README: all listed values are machine-learned estimates of what the stated method would give and should not be cited as calculations or measurements. Some random noise has been added.

The ML-predicted r²SCAN+rVV10 relaxed interfacial work of separation for Os(0001) deposited over H at 10.5 atoms per nm² on Ni2Si(210) (remark: this method has passed no lab check, and failed one on pairs that react) is about 3.0 J m⁻².
For reference, the ML-predicted HSE neutral complex binding energy for a defect pair in monolayer MoS2 with F occupying one S site next to In on the Mo sublattice is 2.17 eV.
This section concerns a pair made of Ge-site O and Si-site Se in zinc blende Si0.5Ge0.5 (F-43m, no. 216, ordered arrangement of the alloy atoms), whose binding energy Eb (energy released on pairing) for neutral defects in ML-predicted HSE is 2.1 eV.
The relaxed work of adhesion obtained with ML-predicted r²SCAN+rVV10 for the Ru(0001)/MgO(110) interface after the addition of C at 0.60 monolayer coverage (remark: this method failed a lab check: a work of adhesion's change between two substrates) is about 2.3 J m⁻².
We consider the complex formed by a Te vacancy defect and N in an interstitial position (Vac_Te–N_i) in CdTe, for which the ML-predicted HSE E_bind (neutral defects, energy released on pairing) is 3.47 eV.
Method: ML-predicted r²SCAN+rVV10; property: relaxed work of separation; structure: Co(0001) on tetragonal zirconia-type HfO2(001) with F at 0.21 monolayer coverage between them (remark: this method failed a lab check: a work of adhesion's change between two substrates); value: 1.5 J m⁻².
For the binding energy (positive if they attract) (between neutral defects) of Nb on In's site next to Sc on Ga's site in CuAu-I ordered InGaAs2 (P-4m2, an ordered alloy), ML-predicted HSE yields 0.6 eV.
If you need the bulk-to-interface transfer energy (dopant energy at the best interface site minus that in the semiconductor) for a substitutional Ge atom sitting between the amorphous Ba0.8La0.2O1.1 film and the Si(100) surface (remark: an idealized interface; a learned potential made the glass), ML-predicted r²SCAN gives -0.3 eV.
ML-predicted r²SCAN interface segregation energy (referenced to the dopant inside the semiconductor, negative if the best interface site attracts it) for one B atom in an interstitial position where VGe2 meets SiGe(110) (remark: an idealized interface): -3.0 eV.
The interfacial work of separation obtained with ML-predicted r²SCAN+rVV10 for Na(110) on Sn-terminated Zr2SnC(0001) with an amount of F equivalent to 1.38 ML between them (remark: this method has passed no lab check, and failed one on pairs that react) is 1.9 J m⁻².
What does ML-predicted HSE give for the complex binding energy for neutral defects (positive if bound) of a defect pair of an interstitial niobium atom and a nitrogen vacancy in Si2N2O (No. 36)? 4.26 eV.
The relaxed work of separation obtained with ML-predicted r²SCAN for Na(110) bonded to Sc2O3(110) with S at 1.42 monolayer coverage in between (remark: not checked against measurements) is 0.08 J m⁻².
ML-predicted r²SCAN work of separation (relaxed separated slabs minus the joined interface, per unit area, with the impurity on its preferred side) for ZrN(001) coated with W(110), with Mn at 1/3 monolayer coverage at the boundary (remark: not checked against measurements): 2.7 J m⁻².
